According to ML-r²SCAN+rVV10, monolayer ZrNCl on Cu3Au(111) has a unrelaxed work of separation of 0.3 J/m².